Estimates for ideal, clean interfaces

- R-3m PtCoO2(01-12) on Pmn21 Ag3PS4(010): ML-r²SCAN+rVV10 (remark: this method failed a lab check: work of separation) W_sep 0.87 J m⁻²
- Pt(111) in contact with Nb-ended Nb₂AlC(0001): ML-r²SCAN+rVV10 (remark: this method has passed no lab check, and failed one on pairs that react) W_sep 6.05 J m⁻²
- trigonal Ge₂As₂Te₅(0001)/rhombohedral NaHoS₂(0001) stack: ML-r²SCAN+rVV10 W_sep 0.32 J m⁻²
- rhombohedral Sb(011̄5)/tetragonal KInTe₂(100) stack: ML-r²SCAN+rVV10 (remark: this method failed a lab check: work of separation) W_sep 0.22 J m⁻²
- hexagonal La(0001)/monoclinic Ni₃Sn₄(001) stack: ML-r²SCAN+rVV10 W_sep 2.46 J m⁻²
- D8m V₅Si₃(101)/orthorhombic TaNi₃(100) stack: ML-r²SCAN+rVV10 W_sep 4.91 J m⁻²
- hexagonal Hf(101̄1)/monoclinic NbAs₂(001) stack: ML-r²SCAN+rVV10 W_sep 3.94 J m⁻²
- Fm-3m ErAs(100) on Fd-3m TiW(111) [bcc (111)]: ML-r²SCAN+rVV10 W_sep 2.5 J m⁻²